Values estimated by a neural network

ML-r2SCAN+rVV10 run on hexagonal SrPd₅(0001) on top of orthorhombic TcP₃(100) (remark: this method failed a lab check) finished: work of separation = 3.18 J/m²